Properties predicted by machine learning for possibly hypothetical materials (not simulated directly).

With ML-r²SCAN+U, we obtain for orthorhombic Co<sub>4</sub>K<sub>3</sub>O<sub>8</sub>Rb in Pna2<sub>1</sub>, #33 a ΔE<sub>f</sub> of -1.42 eV atom⁻¹.